## LaRh₃Co₂ (P6/mmm, #191)
ML-r²SCAN results
transverse wave speed cT: 2.5 km/s

## ZrOS (P4/nmm)
ML-r²SCAN results
estimated slope of the minimum direct gap vs. ln(V/V0): 2.7 eV